Machine-learning estimates, not calculations

formula  method  remark  work of separation [J/m²]
Ti6O(0001) (P-31c) on top of ThN(100) (Fm-3m)  ML-predicted r2SCAN+rVV10  -  2.7
SiC(110) (F-43m) on top of GaN(0001)B (P6_3mc)  ML-predicted r2SCAN+rVV10  -  2.6
TiC(100) (Fm-3m) on top of LaMg2(110) (Fd-3m)  ML-predicted r2SCAN+rVV10  -  2.1
TiAlN2(001) (P4/mmm) [rock salt (100)] on top of AlAs(110) (F-43m)  ML-predicted r2SCAN+rVV10  this method failed a lab check: work of separation  1.2